Estimates, from a fitted model

compound | ML-estimated transverse sound velocity v_T [km/s]
TiSbRh: 2.68
Ca5Mg3Si5N12: 5.1
NaWP$_{2}$O$_{7}$: 2.77
neodymium dioxide: 3.01
LiMgBO3: 4.56
KInO$_{2}$: 3.12
BaBiFeCuO5: 2.52
Fe$_{3}$Se: 2.18